HgxMg1−xTe (x = 0.625)/Cd0.3125Mg0.6875Se0.5Te0.5 interface grown on GaP0.0625Sb0.9375(001)
functional: ML-HSE06 + spin-orbit coupling
remark: this method failed a lab check
CBO (Cd0.3125Mg0.6875Se0.5Te0.5 relative to Hg0.625Mg0.375Te): 0.70 eV

YAuTe2 (space group P3m1), neutral Te vacancy, Te-rich
functional: ML-r2SCAN
E_f: 1.61 eV

cubic Y2O3 (space group Ia-3), fluorine on the oxygen site, at the chemical potential limit most favorable to the defect
functional: ML-r2SCAN with HSE06 band edges
remark: further charges may be stable
midgap formation energy: -1.51 eV

cubic SbBi (space group Pm-3m)
functional: ML-r2SCAN+rVV10
plasma frequency: 7.17 eV

glassy Ge–Se–S (39 at.% Ge, 47 at.% Se and 14 at.% S)
functional: ML-r2SCAN
remark: a learned potential made the glass
low-frequency dielectric constant: 12.2

orthorhombic MnPd4 (space group Pmmn)
functional: ML-r2SCAN, quasi-harmonic to first order
αV/3 at 300 K (r2SCAN): 12.8 10⁻⁶/K

fcc Ti, isolated Sc impurity
functional: ML-r2SCAN
heat of solution with respect to the pure elemental solute: 0.52 eV

monoclinic Re4Tc4SbS (space group Pm), (10-1) slab
functional: ML-r2SCAN
surface energy σ: 0.98 J/m²

orthorhombic FeCu2 (space group Immm), (110) slab
functional: ML-r2SCAN
r2SCAN-calculated oxygen adsorption energy ΔE_O: -0.37 eV

NaMg2InB2N2 (space group P1)
functional: ML-r2SCAN
plasma frequency: 3.28 eV

hexagonal RbY3Te4 (space group P63/mmc)
functional: ML-r2SCAN
bulk elastic modulus: 41.0 GPa

hexagonal HfMgBe4MoPbO11 (space group P63mc)
functional: ML-r2SCAN
shear modulus G: 102 GPa

Mo, isolated Si impurity
functional: ML-r2SCAN
heat of solution with respect to the pure elemental solute: -0.54 eV

NbPt2 on SiGe(110)
functional: ML-r2SCAN with HSE06 band edges
remark: this method failed a lab check
n-type Schottky barrier: 0.79 eV

amorphous Te66Ge18Ba10Ti6 oxide
functional: ML-r2SCAN with HSE06's shift
remark: a learned potential made the glass; this method failed a lab check
estimated Tauc-plot optical bandgap: 3.71 eV

LuLa(BO3)2 (space group R-3)
functional: ML-G0W0 with spin-orbit coupling
estimated band gap: 7.89 eV

hexagonal WN (0001) deposited on rhombohedral ZnPtF6 (01-12)
functional: ML-r2SCAN+rVV10 with HSE06 band edges
remark: this method failed a lab check
n-type Schottky barrier: 1.38 eV

glassy P0.39Hf0.35Al0.26Ox
functional: ML-r2SCAN+rVV10
remark: a learned potential made the glass
mass per unit volume: 4.77 g/cm^3

MnFe10Ni18Ir3 (space group P4/mmm)
functional: ML-r2SCAN
shear modulus G: 97 GPa

orthorhombic CdFeGaO4 (space group Imma), temp. 300 K
functional: ML-r2SCAN+U
lattice contribution to thermal conductivity in the isotopically pure limit: 10.0 W/m-K

trigonal ScGa3S6 (space group P-31c), (0001) slab
functional: ML-r2SCAN
ionisation energy: 6.68 eV

Sr4P2O (space group I4/mmm), (114) surface
functional: ML-r2SCAN+rVV10
ionisation energy: 2.49 eV

cubic Ba6PdIn (space group Pm-3m)
functional: ML-r2SCAN+rVV10
formation enthalpy: -0.25 eV per atom

Si0.46875Ge0.53125/Si0.8125Ge0.1875 on Ge(001)
functional: ML-HSE06 + spin-orbit coupling
remark: this method failed a lab check
VBO (Si0.46875Ge0.53125 relative to Si0.8125Ge0.1875): 0.16 eV

Pt3Sn (111)/SrF2 (111)
functional: ML-r2SCAN+rVV10 with HSE06 band edges
n-type Schottky barrier: 4.11 eV

rhombohedral Co5Si9P (space group R3m), (11-20) slab
functional: ML-r2SCAN+rVV10
surface energy σ: 1.91 J/m²

trigonal SrMgMnF6 (space group P312)
functional: ML-HSE06
electronic part of the relative permittivity (εel): 2.00

Al0.9Zn0.1O1.45/Ge
functional: ML-r2SCAN with hybrid band edges
remark: a learned potential made the glass; this method failed a lab check
CBO (Al0.9Zn0.1O1.45 relative to Ge): 2.48 eV

monoclinic MgMnCu13WO13 (space group P21)
functional: ML-r2SCAN+U
hole effective mass mh*: 6.3 mₑ

orthorhombic TlCdHfF7 (space group Cmcm)
functional: ML-r2SCAN
static dielectric constant: 14.3

hexagonal CdS (space group P63mc), fluorine on the sulfur site, at the chemical potential limit most favorable to the defect
functional: ML-r2SCAN+rVV10 with HSE06 band edges
remark: further charges may be stable
midgap formation energy: 0.52 eV

CsPuH2Cl8 (space group C2/m)
functional: ML-HSE06
estimated band gap: 2.31 eV